Estimated by a model fitted to DFT

an YGe(001) [Cmcm]/BaCO₃(101) [Pnma] stack was studied in ML-predicted r2SCAN+rVV10 (remark: this method failed a lab check: work of separation), where its interfacial work of separation equals 0.9 J/m2. Within ML-predicted r2SCAN+rVV10, a NbGe₂(101̄0) [P6₂22]/Cu₃Al(100) [Pmmn] stack is found to have an interfacial work of separation of 2.4 J/m2.